Calculated results with some random noise added

formula  symmetry  system  functional  remark  result
CuAu-I ordered In0.5Ga0.5As  P-4m2, no. 115  pair made of substitutional tin on the indium site and substitutional tin on the indium site (Sn_In–Sn_In), an ordered alloy  approximate HSE  Sn_In–Sn_In(+2) can rearrange into a lower defect  binding energy of the complex for (Sn_In–Sn_In)^{2+} formed from Sn_In^{+} + Sn_In^{+} (positive if bound) 0.25 eV
cubic Sc2O3  Ia-3, no. 206  pair made of substitutional magnesium on the scandium site and substitutional magnesium on the scandium site (Mg_Sc–Mg_Sc)  approximate HSE  the host may rearrange around Mg_Sc–Mg_Sc(+2); the host may rearrange around Mg_Sc(+1)  binding energy of the complex for Fermi level at the host's own trapped hole's level (positive if bound) 0.87 eV
wurtzite GaN  P63mc  Mg on Ga's site next to Sc on Ga's site  approximate HSE  -  binding energy of the complex for neutral defects (positive if bound) 0.37 eV
Cu2O  Pn-3m, no. 224  pair made of substitutional chlorine on the oxygen site and substitutional zinc on the copper site (Cl_O–Zn_Cu)  approximate HSE  -  binding energy of the complex for (Cl_O–Zn_Cu)^{+} formed from Cl_O^{+} + Zn_Cu^{0} (positive if bound) 0.29 eV
CdTe  -  pair made of substitutional sodium on the cadmium site and substitutional sodium on the cadmium site (Na_Cd–Na_Cd)  approximate HSE  a lower state of Na_Cd–Na_Cd(0) may be missing  binding energy of the complex for neutral defects (positive if bound) 0.77 eV
monoclinic HfO2  P21/c  In on Hf's site next to N on O's site  approximate HSE  -  binding energy of the complex for (In_Hf–N_O)^{2-} formed from In_Hf^{-} + N_O^{-} (positive if bound) 0 eV
alpha-Al2O3  R-3c  Hf on Al's site next to Y on Al's site  approximate HSE  some electrons of Hf_Al–Y_Al(-3) may be the host's own; some electrons of Hf_Al(-2) may be the host's own  binding energy of the complex for (Hf_Al–Y_Al)^{3-} formed from Hf_Al^{2-} + Y_Al^{0} + e⁻ (positive if bound) 0.72 eV
zinc-blende Si0.5Ge0.5  -  pair made of substitutional carbon on the silicon site and the germanium vacancy (C_Si–V_Ge), an ordered alloy  approximate HSE  C_Si–v_Ge(-1) can rearrange into a lower defect; C_Si(0) can rearrange into a lower defect; v_Ge(-1) can rearrange into a lower defect  binding energy of the complex for (C_Si–V_Ge)^{-} formed from C_Si^{0} + V_Ge^{-} (positive if bound) 0.16 eV
rutile SnO2  P42/mnm  Al on Sn's site next to Ga on Sn's site  approximate HSE  -  binding energy of the complex for (Al_Sn–Ga_Sn)^{-} formed from Al_Sn^{0} + Ga_Sn^{-} (positive if bound) 0.68 eV
β-Si3N4  -  pair made of substitutional boron on the silicon site and substitutional carbon on the nitrogen site (B_Si–C_N)  approximate HSE  -  binding energy of the complex for EF = Ev + Eg/2 (positive if bound) -0.66 eV
rutile GeO2  P42/mnm  N on O's site next to Si on Ge's site  approximate HSE  N_O–Si_Ge(+5) may not be converged; N_O(+5) can rearrange into a lower defect; N_O(+5) may not be converged; the host may rearrange around N_O(+5)  binding energy of the complex for p-type limit, EF = Ev (positive if bound) 1.77 eV
InGaZnO4  P2/m  Ga on Zn's site next to a vacancy of In, an ordered alloy  approximate HSE  Ga_Zn–v_In(+2) can rearrange into a lower defect; the host may rearrange around Ga_Zn–v_In(+2); a lower state of Ga_Zn–v_In(+2) may be missing; Ga_Zn–v_In can rearrange into a lower defect; the host may rearrange around v_In(0)  binding energy of the complex for (Ga_Zn–V_In)^{2+} formed from Ga_Zn^{+} + V_In^{0} + h⁺ (positive if bound) 1.01 eV
4H-SiC  -  pair made of the carbon vacancy and the silicon vacancy (V_C–V_Si)  approximate HSE  v_Si can rearrange into a lower defect  binding energy of the complex for (V_C–V_Si)^{-} formed from V_C^{0} + V_Si^{-} (positive if bound) 3.48 eV
bixbyite In2O3  Ia-3, no. 206  pair made of an interstitial hydrogen atom and an oxygen self-interstitial (H_i–O_i)  approximate HSE  -  binding energy of the complex for (H_i–O_i)^{2+} formed from H_i^{+} + O_i^{+} (positive if bound) -0.61 eV